Estimated by a model fitted to DFT

ML-r2SCAN+rVV10 gives ZnS(110) [F-43m] on top of BaBiO3(010) [C2/m] a work of separation of 0.87 J/m2.
ML-r2SCAN+rVV10 predicts that Ta3AlC2(0001) [P6_3/mmc] on top of ZnCN2(110) [I-42d] (remark: this method failed a lab check: work of separation) has a work of separation of 1.56 J/m2.
ML-r2SCAN+rVV10 gives Pm-3m HoTl(111) on Pm-3m VRh3(111) a work of separation of 3.43 J/m2.
ML-r2SCAN+rVV10 gives LaPb3(100) [Pm-3m] on top of Mo3Si(100) [Pm-3n] a work of separation of 2.78 J/m2.
ML-r2SCAN+rVV10 gives YVO4(110) [I4_1/amd] on top of LaYO3(110) [Pnma] a work of separation of 1.4 J/m2.
ML-r2SCAN+rVV10 predicts that the CaTiO3(100) (orthorhombic perovskite structure)/Ni(111) interface (remark: this method failed a lab check: a work of adhesion's change between two substrates) has a work of separation of 1.25 J/m2.
ML-r2SCAN+rVV10 predicts that Rb2PtC2(10-10) [P-3m1] on top of AlGa3N4(010) [Cm] [wurtzite (11-20)] has a work of separation of 0.51 J/m2.
ML-r2SCAN+rVV10 predicts that PaIr3(110) [Pm-3m] on top of LaCuOSe(102) [P4/nmm] (remark: this method failed a lab check: work of separation) has a work of separation of 2.12 J/m2.
ML-r2SCAN+rVV10 gives YB12(100) [Fm-3m] on top of YGa2(10-11) [P6/mmm] a work of separation of 2.65 J/m2.
ML-r2SCAN+rVV10 gives VIr3(100) [Pm-3m] on top of KGa3(112) [I-4m2] (remark: this method failed a lab check: work of separation) a work of separation of 3.65 J/m2.
ML-r2SCAN+rVV10 predicts that P21/m ZrTe3(001) on P4/mmm TaRu(111) has a work of separation of 2.12 J/m2.
ML-r2SCAN+rVV10 predicts that PbF2(111) [Fm-3m] on top of AlSb(111)A [F-43m] has a work of separation of 1.24 J/m2.
ML-r2SCAN+rVV10 predicts that Im-3m W(111) on P-31m CaSb2O6(11-20) (remark: this method failed a lab check: work of separation) has a work of separation of 3.68 J/m2.
ML-r2SCAN+rVV10 gives Pm-3m RuAl(110) on P-31m PbSb2O6(10-11) (remark: this method failed a lab check: work of separation) a work of separation of 2.21 J/m2.
ML-r2SCAN+rVV10 predicts that RbLaS2(10-14) [R-3m] on top of Sr3BiN(110) [Pm-3m] has a work of separation of 0.69 J/m2.
ML-r2SCAN+rVV10 predicts that the B-terminated ScB2(0001) (aluminium diboride structure)/Sr(001) interface (remark: this method has passed no lab check, and failed one on pairs that react) has a work of separation of 2.91 J/m2.
ML-r2SCAN+rVV10 gives P-3c1 Mg4Nb2O9(0001) on R-3m GeSb2Te4(0001) a work of separation of 0.5 J/m2.
ML-r2SCAN+rVV10 gives the KTaO3(110) (cubic perovskite structure)/Cu3Au(111) interface (remark: this method failed a lab check: a work of adhesion's change between two substrates) a work of separation of 0.87 J/m2.
ML-r2SCAN+rVV10 gives HgIn(01-12) [R-3m] on top of CaTi2O4(001) [Cmcm] a work of separation of 1.3 J/m2.
ML-r2SCAN+rVV10 predicts that Ho2O2Se(0001) [P-3m1] on top of ZnTiO3(0001) [R-3] has a work of separation of 1.12 J/m2.
ML-r2SCAN+rVV10 predicts that Pd3Sn(111) [Pm-3m] on top of HoAs(100) [Fm-3m] has a work of separation of 1.74 J/m2.
ML-r2SCAN+rVV10 gives Li3Sb(110) [Fm-3m] on top of InS(100) [Pnnm] a work of separation of 0.77 J/m2.
ML-r2SCAN+rVV10 predicts that Al(100) [Fm-3m] on top of BeSe(100) [F-43m] (remark: this method failed a lab check: work of separation) has a work of separation of 0.74 J/m2.
ML-r2SCAN+rVV10 predicts that MgAg(100) [Pm-3m] on top of CaZrO3(100) [Pnma] (remark: this method failed a lab check: work of separation) has a work of separation of 1.27 J/m2.